Machine-learning estimates, not calculations

Crystal & Space group & System & Theory & Remark & Result \\
\hline
alpha-aluminum(III) oxide & R-3c & Sr_Al-Ga_Al associate & estimated HSE & - & pairing energy (E_F at the VBM, energy cost of separating the pair) 0.02 eV \\
SiC & F-43m & Zn migration by the interstitial mechanism, 3C, charge 0 & ML-r²SCAN & - & migration barrier 1.49 eV \\
ordered Hf0.5Zr0.5O2 & Pc & H_i-Ca_Hf associate, an ordered alloy & ML-estimated HSE & - & pairing energy (Ca_Hf (q = 0) + H_i (q = +1) -> (Ca_Hf–H_i) (q = +1), energy cost of separating the pair) 0.32 eV \\
monoclinic HfO2 & P21/c & Li on Hf's site next to interstitial N & estimated HSE & shallow levels aren't counted & (4−/6−) thermodynamic transition level above the valence band edge 4.31 eV \\
beta-trisilicon tetranitride & - & P_N-Hf_Si associate & ML-predicted HSE & - & pairing energy (E_F at the CBM, energy cost of separating the pair) -0.19 eV \\
low quartz (silicon(IV) oxide) & - & Cu_i-v_Si associate & estimated HSE & - & pairing energy (v_Si (q = -3) + Cu_i (q = +1) -> (v_Si–Cu_i) (q = -2), energy cost of separating the pair) 5.61 eV \\
bixbyite diindium trioxide & - & Mo interstitial migration, doubly positive & surrogate HSE & - & migration barrier 1.67 eV \\
monoclinic gallium sesquioxide & - & Zn_Ga-As_O associate & ML-HSE & - & pairing energy (As_O (q = +3) + Zn_Ga (q = -1) -> (As_O–Zn_Ga) (q = +2), energy cost of separating the pair) 1.85 eV \\
α-quartz germanium(IV) oxide & P3121 & H_i-S_O associate & ML-HSE & - & pairing energy (neutral defects, energy cost of separating the pair) 0.13 eV \\
monoclinic zirconium(IV) oxide & - & Sb_Zr-Ga_Zr associate & ML-predicted HSE & shallow levels aren't counted & (+/0) thermodynamic transition level above the valence band edge 0.6 eV \\